Learned estimates of DFT results (not first-principles results):

Calculations on a vanadium-for-sodium substitution in ordered Na1.5Li0.5ZrO3 (space group C2/m) with ML-r2SCAN with HSE06 band edges (remark: further charges may be stable) yield a (+/0) donor level above the valence band of 4.50 eV.
Calculations on a carbon-for-oxygen substitution in MoO3 (space group P-1) with ML-HSE06 (remark: further charges may be stable) yield a (+/0) donor level above the valence band of 2.88 eV.
With ML-HSE06, we obtain for a chlorine-for-sulfur substitution in Mo3TeS5 (space group Cmc21) (remark: further charges may be stable) a (+/0) donor level above the valence band of 0.80 eV.
With ML-r2SCAN with HSE06 band edges, we obtain for a hydrogen interstitial defect in Ba2TiOF6 (space group Cc) (remark: further charges may be stable) a (+/0) donor level above the valence band of 4.29 eV.
Calculations on a strontium-for-silver substitution in Na3AgO2 (space group Ibam) with ML-HSE06 (remark: further charges may be stable) yield a (+/0) donor level above the valence band of 2.07 eV.
Calculations on an oxygen-for-nitrogen substitution in MoN2 (space group P63/mmc) with ML-HSE06 (remark: further charges may be stable) yield a (+/0) donor level above the valence band of 0.80 eV.
Calculations on a missing oxygen atom in GaZrO3 (space group P-31m) with ML-DD-RSH-CAM (remark: further charges may be stable) yield a (+/0) donor level above the valence band of 2.87 eV.
Calculations on a promethium-for-calcium substitution in Ba2CaWO6 (space group I4/m) with ML-r2SCAN with HSE06 band edges (remark: further charges may be stable; 4f levels left out) yield a (+/0) donor level above the valence band of 4.02 eV.